Every entry in this file is a machine-learned estimate of what the listed functional would return, not a calculated or measured result. Some random noise has been added.

If you need the energy of segregation (dopant at the optimal interface site minus dopant in the semiconductor) for interstitial silver at the plane of contact between NbAl3 and Si (001) (remark: an idealized interface), ML-predicted DFT-r2SCAN gives -1.0 eV.
This section concerns an extra lithium atom between lattice sites at an interface site in the HfGe2/Si (001) stack (remark: an idealized interface), whose energy of segregation (dopant at the optimal interface site minus dopant in the semiconductor) in ML-predicted DFT-r2SCAN is -0.8 eV.
If you need the segregation energy (dopant energy at the best interface site minus that inside the semiconductor) for a single niobium interstitial at the junction of Zr2Cu (relaxed from COD 1524981) and Si (111) (remark: an idealized interface), ML-predicted DFT-r2SCAN gives -1.3 eV.
Applied to germanium on the Si sublattice at the interface that Si (111) forms with Pd (remark: an idealized interface), ML-predicted DFT-r2SCAN gives the interface segregation energy (lowest-energy interface site minus semiconductor bulk site) as about 0.06 eV.
The short answer is that the ML-predicted DFT-r2SCAN dopant segregation energy for an interface between PdGe and Si (001) containing a single nickel interstitial (remark: an idealized interface) is -1.5 eV.
Modelling an interstitial hafnium atom at the interface of Si (111) with an overlayer of ErBi (remark: an idealized interface) with ML-predicted DFT-r2SCAN, one finds that the segregation energy (minimum dopant energy over interface sites minus its energy within the semiconductor) is about -2.8 eV.
Within ML-predicted DFT-r2SCAN, the best-site segregation energy for the V3Si/Si (110) interface with one sodium atom in an interstitial position (remark: an idealized interface) comes to about -1.2 eV.
When an extra lithium atom between lattice sites at the V (bcc)/Si (110) interface (remark: an idealized interface) is treated with ML-predicted DFT-r2SCAN, the segregation energy (best interface site versus semiconductor bulk, negative values favour pile-up) is -0.4 eV.
Applied to tin on the Ge sublattice where Cr meets Ge (111) (remark: an idealized interface), ML-predicted DFT-r2SCAN gives the interfacial dopant segregation energy as about -0.2 eV.
Within ML-predicted DFT-r2SCAN, the segregation energy (energy change on moving the dopant from inside the semiconductor to its most stable interface site) for aluminum substituting for Si at the Si (001) face beneath a layer of Eu (remark: an idealized interface) comes to -1.2 eV.
Here the segregation energy (best interface site versus semiconductor bulk, negative values favour pile-up) for scandium at an interstitial site at the interface that Si (111) forms with Zr5Si3 (remark: an idealized interface) is given by ML-predicted DFT-r2SCAN as about -2.1 eV.
Evaluating the interfacial dopant segregation energy for germanium occupying one Si site placed at the Zr-on-Si (111) interface (remark: an idealized interface) with ML-predicted DFT-r2SCAN gives about -0.2 eV.
Density functional theory with ML-predicted DFT-r2SCAN puts the interface segregation energy for an interstitial carbon atom at the interface between a-Sc0.8Y0.2O1.5 and Si (001) (remark: an idealized interface; a learned potential made the glass) at -1.7 eV.
For one selenium atom in place of a host Si atom at the K/Si (111) interface (remark: an idealized interface), the ML-predicted DFT-r2SCAN interface segregation energy is -3.1 eV.
If you need the energy of segregation (dopant at the optimal interface site minus dopant in the semiconductor) for an extra manganese atom between lattice sites at the junction of BaSi6 and Si (001) (remark: an idealized interface), ML-predicted DFT-r2SCAN gives about -0.43 eV.
ML-predicted DFT-r2SCAN puts the dopant segregation energy for Nb2AlC on Ge (110) with substitutional zinc at the interface (remark: an idealized interface) at -1.0 eV.
Estimated interface segregation energy (referenced to the dopant inside the semiconductor, negative if the best interface site attracts it) for phosphorus occupying one Si site at the junction of YGe and Si (110) (remark: an idealized interface) (ML-predicted DFT-r2SCAN): about -1.1 eV.
